According to ML-r2SCAN, O₃Re₂ (Fdd2) (at 300 kelvin) has a four-phonon percentage of the total scattering rate of heat-carrying phonons of 2.5.

According to ML-r²SCAN+U, HfMnO₆Ti (P4₂nm) has a κ_min of 1.9 W/m·K.

At the ML-r²SCAN+rVV10 level, I4/mcm Mo5Si3(100) on Fddd TiSi2(111) shows a Φ(Mo₅Si₃) − Φ(TiSi₂) of -0.3 eV.

At the ML-r²SCAN with HSE06's shift level, (SiO₂)₀.₆₄₇(B₂O₃)₀.₁₅₆(CaO)₀.₁₅₆(La₂O₃)₀.₀₄₂ glass (remark: a learned potential made the glass; this method failed a lab check) shows a n (λ = 633 nm) of 1.56.